Estimates from a network trained on simulations for real and hypothetical materials (not first-principles results):

ML-r2SCAN with HSE06 band edges run on YPd₃ on top of c-BN (110) (remark: this method failed a lab check) finished: barrier height Φ_Bn = 2.48 eV
ML-r2SCAN with HSE06's shift run on amorphous GeSiSb (atomic ratio Ge:Si:Sb = 13:70:17) (remark: a learned potential made the glass; this method failed a lab check) finished: predicted optical gap E_opt from Tauc extrapolation = 0.91 eV
ML-r2SCAN+rVV10 run on amorphous Ga81In12Zn7 oxide (remark: a learned potential made the glass) finished: E-modulus = 115 GPa
ML-r2SCAN+rVV10 run on C12H16Br2N2Na2O7S2 in C2 finished: modulus of rigidity (G) = 7.1 GPa
ML-r2SCAN+rVV10 run on Zn₃TeS₂ in Cc, no. 9, at 300 K finished: κ_lat without phonon-isotope scattering = 14.0 W m-1 K-1
ML-r2SCAN+rVV10 run on amorphous W–B–La–P–O (16.3 at.% W, 6.7 at.% B, 3.5 at.% La, 2.6 at.% P and 70.8 at.% O) (remark: a learned potential made the glass) finished: E-modulus = 37.0 GPa
ML-r2SCAN+rVV10 run on hexagonal Al₅C₃N (0001) covered by tetragonal Ni₃P (110) (remark: this method failed a lab check) finished: work of separation = 1.49 J m⁻²
ML-HSE06 run on SmTiO₃F in C2/m, no. 12, (100) facet, from the bulk band edges (remark: 4f levels left out) finished: ionisation energy = 8.16 eV
ML-r2SCAN with HSE06 band edges run on lithium phosphide Li₃P₇ in P2₁2₁2₁, no. 19, C-on-P substitution (CP) (remark: further charges may be stable) finished: (-1/0) CTL above the VBM = 0.60 eV
ML-r2SCAN+rVV10 run on F-43m AlAs(110) on Pnma Sb2Se3(101), fit 2 (remark: this method failed a lab check) finished: work of separation = 0.44 J m⁻²
ML-r2SCAN+rVV10 with HSE06 band edges run on CuZn(110) on AlF3(11−20) (rhombohedral trifluoride structure) finished: barrier height Φ_Bn = 1.70 eV
ML-r2SCAN, quasi-harmonic to first order run on manganese osmium silicide MnOsSi₂ in P2₁3, no. 198 finished: mean linear thermal expansion coefficient at room temperature from r2SCAN = 7.5 10⁻⁶/K
ML-r2SCAN run on amorphous SiO₂–HfO₂ dielectric stack incorporating a layer of B–Ge–O with cation fractions of 75% B and 25% Ge (remark: a learned potential made the glass; this method failed a lab check; the HfO2 is largely crystalline) finished: ΔV_T = -0.151 V
ML-GW (G₀W₀@r2SCAN) run on Hf₈Zr₄ZnCd₂O₂₇ in P1, no. 1 finished: predicted E_gap = 5.58 eV
ML-r2SCAN run on strontium titanium copper arsenide SrTiCuAs₂ in I4̄m2, no. 119 finished: bulk modulus B_0 = 65 GPa
ML-HSE06+SOC run on junction between Ga₀.₈₁₂₅In₀.₁₈₇₅Sb and In₀.₃₁₂₅Ga₀.₆₈₇₅As₀.₅₆₂₅P₀.₄₃₇₅ on InAs(001) (remark: this method failed a lab check) finished: valence band offset ΔE_v (positive if lower in In₀.₃₁₂₅Ga₀.₆₈₇₅As₀.₅₆₂₅P₀.₄₃₇₅) = 0.52 eV
ML-r2SCAN run on hafnium arsenide HfAs in Fm3̄m, no. 225, neutral missing Hf atom (VHf), Hf-rich finished: formation energy E_f = 0.11 eV
ML-r2SCAN+rVV10 run on lanthanum gallium oxide LaGa₃O₆ in Pnma, no. 62 finished: Tr(κ_L)/3 of the isotopically pure material at room temperature (BTE, r2SCAN functional) = 3.21 W m-1 K-1
ML-r2SCAN run on Ba-Ru-Sn compound BaRuSn₃ in I4mm, no. 107, neutral missing Ba atom (VBa), Ba-rich finished: formation energy E_f = 3.70 eV
ML-r2SCAN run on Cu-Ni-Mo compound Cu₂Ni₆Mo in P6₃/mcm, no. 193, (112̄0) facet finished: specific surface energy = 2.32 J m⁻²
ML-r2SCAN with HSE06 band edges run on barium platinum oxide Ba₅Pt₂O₉ in P321, no. 150, N-on-O substitution (NO) (remark: further charges may be stable) finished: (0/+1) CTL above the VBM = 0.43 eV
ML-r2SCAN run on Al-Ru-Ga compound AlRuGa₅ in P4/mmm, no. 123 finished: bare plasma frequency ω_pl = 5.64 eV
ML-r2SCAN+rVV10 run on Y5Co4Si6 in Immm, (012) surface finished: work function Φ = 3.57 eV
ML-r2SCAN and r2SCAN+rVV10 run on potassium yttrium gold selenide KY₂AuSe₄ in Cmcm, no. 63 finished: high-frequency dielectric constant ε_∞ = 6.81